Approximate values from a learned model (not first-principles results):

Q: What does ML-r2SCAN give for triclinic GdV2Ga3P2O16 (space group P-1, triclinic) (at 300 K)?
A: The phonon thermal conductivity of the isotopically pure crystal is 2.88 W/mK.

Q: What does ML-r2SCAN+rVV10 give for Bi2SeTe2 (space group C2/m) (at 300 K)?
A: The phonon thermal conductivity of the isotopically pure crystal is 1.20 W/mK.

Task: estimate the ML-r2SCAN+rVV10 result for monoclinic MgCdS2 (space group Cm, monoclinic) (at 300 K).
Answer: phonon thermal conductivity of the isotopically pure crystal 7.8 W/mK

Q: What does ML-r2SCAN+rVV10 give for orthorhombic KLiLu4TlCuSe8 (space group Cmcm, orthorhombic) (temperature: 300)?
A: The directionally averaged lattice thermal conductivity κ_l at 300 K for a monoisotopic composition (Peierls–Boltzmann equation, r2SCAN) is 1.04 W/mK.

Q: What does ML-r2SCAN give for ScGa2AlO6 (space group C2/c) (at 300 K)?
A: The phonon thermal conductivity of the isotopically pure crystal is 14.1 W/mK.

Task: estimate the ML-r2SCAN result for triclinic CuTeS4 (space group P-1, triclinic) (at 300 K).
Answer: phonon thermal conductivity of the isotopically pure crystal 1.41 W/mK

Task: estimate the ML-r2SCAN result for monoclinic K3AgGa4O8 (space group P21, monoclinic).
Answer: directionally averaged lattice thermal conductivity κ_l at 300 K for a monoisotopic composition (Peierls–Boltzmann equation, r2SCAN) 1.09 W/mK

Q: What does ML-r2SCAN give for tetragonal CaHfNi2BiSb (space group P-4m2, tetragonal) (temperature: 300)?
A: The directionally averaged lattice thermal conductivity κ_l at 300 K for a monoisotopic composition (Peierls–Boltzmann equation, r2SCAN) is 6.6 W/mK.

Q: What does ML-r2SCAN+rVV10 give for ScSI (space group R-3m) (at 300 K)?
A: The phonon thermal conductivity of the isotopically pure crystal is 4.6 W/mK.

Task: estimate the ML-r2SCAN+rVV10 result for Ga6Te3Br4Cl8 (space group I4/m) (at 300 K).
Answer: phonon thermal conductivity of the isotopically pure crystal 0.66 W/mK

Task: estimate the ML-r2SCAN+rVV10 result for triclinic KLaCdTe3 (space group P1, triclinic) (at 300 K).
Answer: phonon thermal conductivity of the isotopically pure crystal 0.75 W/mK

Q: What does ML-r2SCAN give for Sm3UO6Cl3 (space group P63/m) (at 300 K)?
A: The phonon thermal conductivity of the isotopically pure crystal is 1.66 W/mK.

Q: What does ML-r2SCAN give for triclinic CuCa2(PO4)2 (space group P-1, triclinic) (at 300 K)?
A: The phonon thermal conductivity of the isotopically pure crystal is 4.2 W/mK.

Task: estimate the ML-r2SCAN+rVV10 result for SrYAgSe2S (space group Cmcm) (at 300 K).
Answer: phonon thermal conductivity of the isotopically pure crystal 1.78 W/mK

Q: What does ML-r2SCAN give for tetragonal CdZn4Te5 (space group I-4, tetragonal) (temperature: 300)?
A: The directionally averaged lattice thermal conductivity κ_l at 300 K for a monoisotopic composition (Peierls–Boltzmann equation, r2SCAN) is 8.4 W/mK.

Q: What does ML-r2SCAN give for triclinic Ga2Si2O7 (space group P-1, triclinic) (temperature: 300)?
A: The directionally averaged lattice thermal conductivity κ_l at 300 K for a monoisotopic composition (Peierls–Boltzmann equation, r2SCAN) is 12.9 W/mK.